Properties predicted by machine learning for materials that may not exist:

1. GaSi2C2N (Cmc21): ML-hybrid DFT (HSE06) predicted E$_{gap}$ 3.9 eV
2. Sn3HfO8 (Immm), (001) surface: ML-DFT (r2SCAN) VBM depth below vacuum 7.6 eV
3. LiMgP (F-43m): ML-DFT (r2SCAN) predicted E$_{gap}$ 2.0 eV
4. monoclinic LaTaO$_4$(100)/tetragonal ZnSnP$_2$(101) interface: ML-r²SCAN+rVV10 with HSE06 band edges hole barrier from LaTaO$_4$ into ZnSnP$_2$ -2.9 eV
5. ErSc6Ti2Fe9Co9 (C2/m), (20-1) surface: ML-DFT (r2SCAN) work function φ 3.4 eV
6. amorphous TaBiTiNbO$_x$ (Ta:Bi:Ti:Nb = 48:32:11:9): ML-r²SCAN with HSE06's shift (remark: a learned potential made the glass; this method failed a lab check) predicted Tauc bandgap E$_g$ 4.1 eV
7. Y$_2$IrPd (Fm$\bar{3}$m): ML-DFT (r2SCAN) rigidity modulus 37 GPa
8. cubic ZrO$_2$(111)/trigonal La$_2$O$_3$(0001) stack: ML-r²SCAN+rVV10 (remark: this method failed a lab check) ideal work of separation 2.0 J/m²
9. Zn$_3$Ni$_{12}$Ge$_3$Ir$_2$ (Fmm2): ML-DFT (r2SCAN) rigidity modulus 74 GPa
10. amorphous Ga–Si–Te (34 at.% Ga, 23 at.% Si and 43 at.% Te): ML-r²SCAN+D3 (remark: a learned potential made the glass) predicted band gap excluding tail states 1.4 eV
11. ScTi$_4$N$_5$ (R$\bar{3}$m): ML-hybrid DFT (HSE06) predicted E$_{gap}$ 0.0 eV
12. Sm$_3$Ru (Pnma): ML-DFT (r2SCAN) (remark: without LO-TO splitting) maximum zone-center phonon frequency (no LO-TO splitting) 157 1/cm
13. Cs$_3$Sc$_4$Cd$_3$SeS$_{10}$ (I$\bar{4}$m2): ML-r²SCAN+rVV10 (remark: without LO-TO splitting) maximum zone-center phonon frequency (no LO-TO splitting) 363 1/cm
14. Ti3Rh2Co3 (P-62m), neutral Co vacancy, Co-rich: ML-DFT (r2SCAN) defect formation energy 1.3 eV
15. Ca4MgTe5 (Cm): ML-DFT (r2SCAN) conduction-band effective mass 0.5 m₀
16. Ca3GeSe4 (P2/m): ML-r²SCAN+rVV10 m$_h$* 1.0 m₀
17. BiSb3S6 (Pmc21): ML-r²SCAN+rVV10 ΔH$_f$ -0.4 eV/atom
18. β-Al$_{0.25}$In$_{0.25}$Ga$_{1.5}$O$_3$–β-(Al$_x$Ga$_{1-x}$)$_2$O$_3$ (x = 0.625) heterointerface (substrate: β-Ga$_2$O$_3$(010)): an ML model of a dielectric-dependent hybrid+SOC (remark: this method failed a lab check) hole barrier from β-Al$_{0.25}$In$_{0.25}$Ga$_{1.5}$O$_3$ into β-Al$_{1.25}$Ga$_{0.75}$O$_3$ 0.1 eV
19. Sr$_2$Ti$_7$O$_{16}$ (R$\bar{3}$): ML-r²SCAN, quasi-harmonic to first order r2SCAN-calculated average linear thermal expansivity at T = 300 K 10 10⁻⁶/K
20. C$_2$H$_4$O$_2$SeS (Pc): ML-r²SCAN+rVV10 conduction-band effective mass 2.2 m₀
21. HfNi3Ge2 (C2/m): ML-DFT (r2SCAN) Drude plasma frequency 2.6 eV
22. ScN (Pnma), (111) surface: ML-DFT (r2SCAN) surface energy 1.8 J/m²
23. LaNi$_3$ (Pm$\bar{3}$m): ML-DFT (r2SCAN) (remark: without LO-TO splitting) maximum zone-center phonon frequency (no LO-TO splitting) 216 1/cm
24. amorphous Si–Se–S (8 at.% Si, 73 at.% Se and 19 at.% S): ML-r²SCAN+rVV10 (remark: a learned potential made the glass) formation energy per atom 0.0 eV/atom
25. In$_{11}$VNb$_{12}$O$_{48}$ (Cmmm): ML-r²SCAN+U bulk modulus B$_0$ 200 GPa
26. orthorhombic Ca$_2$SiO$_4$(100)/trigonal HfS$_2$(0001) stack: ML-r²SCAN+rVV10 (remark: this method failed a lab check) ideal work of separation 0.3 J/m²
27. LiZnPS$_4$ (Pna2$_1$), (110) surface, from the bulk band edges: ML-DFT (r2SCAN) VBM depth below vacuum 6.6 eV
28. monolayer BiOI on NiSi2(110): ML-r²SCAN+rVV10 with HSE06 band edges (remark: this method failed a lab check) Schottky barrier Φ$_n$ -0.2 eV
29. Cd$_4$FeP$_3$ (P2$_1$), (001) surface: ML-r²SCAN+rVV10 VBM depth below vacuum 4.4 eV
30. amorphous HfSrYZrO$_x$ (Hf:Sr:Y:Zr = 52:23:14:11): ML-DFT (r2SCAN) (remark: a learned potential made the glass) static k value 18
31. monolayer α-In2Se3 (tetrahedral In down) on Co(10-10): ML-r²SCAN+rVV10 unrelaxed separation energy per unit area 3.0 J/m²
32. amorphous Si-La-Y-O-N (cation ratio Si:La:Y = 41:33:26, N/(N+O) = 0.4): ML-DFT (r2SCAN) (remark: a learned potential made the glass) formation energy per atom -2.6 eV/atom